Approximate values from a learned model for real and hypothetical materials (not simulated directly).

Q: What does ML-RPBE give for a (110) slab of tetragonal zinc tin arsenide (I-42d)?
A: The C adsorption energy (RPBE) is 4.02 eV.

Q: What does ML-RPBE give for the (112) surface of KSMoN (Pbcm)?
A: The H adsorption energy (RPBE) is -0.34 eV.

Q: What does an ML model of the study of adsorption in HSE06+D4 (starting from r²SCAN's structures) give for a (301) slab of tetragonal LiNi6Zn2 (P42/mnm)?
A: The ΔE_ads(CH3) at the HSE06-D4 level is 0.14 eV.

Q: What does ML-r²SCAN give for a (01-1) slab of triclinic Fr3CsW4S9O3F4 (P1)?
A: The r2SCAN-calculated hydrogen adsorption energy ΔE_H is 0.29 eV.

Task: estimate the ML-RPBE result for a (331) slab of cubic W2Au6C (Fm-3m).
Answer: N adsorption energy (RPBE) -0.14 eV

Q: What does an ML model of the study of adsorption in HSE06 (starting from r²SCAN's structures) give for the (110) surface of SrHfV2MoO11 (Cc)?
A: The HSE06 adsorption energy of N is 2.48 eV.

Task: estimate the ML-r²SCAN result for a (100) slab of cubic MgCoRuSi (F-43m).
Answer: r2SCAN-calculated chlorine adsorption energy ΔE_Cl -2.23 eV

Q: What does an ML model of the study of adsorption in HSE06 (starting from r²SCAN's structures) give for a (20-1) slab of monoclinic ScNi3Ir2 (C2/m)?
A: The HSE06 adsorption energy of H is -0.88 eV.

Task: estimate the ML-RPBE result for a (111) slab of cubic copper(I) perrhenate (Fd-3m).
Answer: ΔE_ads(CO) at the RPBE level -0.43 eV

Task: estimate the ML-RPBE result for a (01-13) slab of trigonal Sc2SnAlO4 (P-3m1).
Answer: ΔE_ads(OH) at the RPBE level -1.24 eV

Q: What does ML-RPBE give for a (103) slab of tetragonal MnReNi2B8W (I4mm)?
A: The H adsorption energy (RPBE) is -0.56 eV.

Q: What does ML-r²SCAN give for a (001) slab of monoclinic Y2AgGa3 (Cm)?
A: The r²SCAN adsorption energy of CO is -1.41 eV.

Q: What does ML-RPBE give for the (110) surface of Ir3Os (Fm-3m)?
A: The C adsorption energy (RPBE) is 1.46 eV.

Task: estimate the ML-r²SCAN result for the (001) surface of La4Fe3Zn (Pmm2).
Answer: r²SCAN adsorption energy of NH3 -0.66 eV

Q: What does ML-RPBE give for a (001) slab of orthorhombic ScPt7 (Pmma)?
A: The N adsorption energy (RPBE) is 0.61 eV.

Task: estimate the ML-r²SCAN result for a (021) slab of orthorhombic Tb3NiGe2 (Pnma).
Answer: r2SCAN-calculated chlorine adsorption energy ΔE_Cl -3.26 eV

Task: estimate the ML model of the study of adsorption in HSE06 (starting from r²SCAN's structures) result for a (010) slab of monoclinic Pr2Te4O11 (C2/c).
Answer: energy of adsorption of OH from the Heyd–Scuseria–Ernzerhof (HSE06) functional 1.95 eV

Task: estimate the ML-r²SCAN result for a (001) slab of orthorhombic Pr2PtFe2 (Immm).
Answer: r²SCAN adsorption energy of OOH 1.29 eV

Task: estimate the ML-RPBE result for a (0001) slab of rhombohedral Pd2Cu3 (R-3m).
Answer: ΔE_ads(OH) at the RPBE level 0.71 eV

Task: estimate the ML model of the study of adsorption in HSE06+D4 (starting from r²SCAN's structures) result for the (111) surface of La3Ti8GaB2Te6 (Fddd).
Answer: chlorine adsorption energy E_ads at the HSE06-D4 level -2.88 eV

Q: What does ML-r²SCAN give for a (111) slab of orthorhombic YbIrGaGe (Pnma)?
A: The r2SCAN-calculated oxygen adsorption energy ΔE_O is -1.10 eV.

Q: What does an ML model of the study of adsorption in HSE06+D4 (starting from r²SCAN's structures) give for a (10-13) slab of hexagonal Fe2Al5 (P63/mmc)?
A: The hydrogen adsorption energy E_ads at the HSE06-D4 level is -0.71 eV.

Q: What does ML-RPBE give for the (20-1) surface of Sc6CF2 (C2/m)?
A: The ΔE_ads(OH) at the RPBE level is -2.44 eV.

Task: estimate the ML-r²SCAN result for a (20-1) slab of monoclinic Hf3RuGe3 (C2/m).
Answer: r2SCAN-calculated fluorine adsorption energy ΔE_F -2.43 eV